At the ML model of a dielectric-dependent hybrid+SOC level, β-Al0.75In0.5Ga0.75O3/β-AlIn0.5Ga0.5O3 on β-Al1.25In0.5Ga0.25O3(010) (remark: this method failed a lab check) shows a valence-band offset (first layer minus the second layer) of 0.1 eV.
According to ML-r2SCAN with HSE06 band edges, HfSi on β-Ga2O3(001) (remark: this method failed a lab check) has an n-type Schottky barrier of 0.0 eV.
According to ML-r2SCAN, the amorphous SiO2/HfO2 interface modified by an oxide layer of 75 at.% Ge and 25 at.% Ti on a cation basis (remark: a learned potential made the glass; this method failed a lab check; the HfO2 is largely crystalline) has a gate threshold voltage shift of -0.07 V.
At the ML-r2SCAN level, tetragonal CaYMg14 (P4/mmm) shows an estimated band gap E_g of 0.0 eV.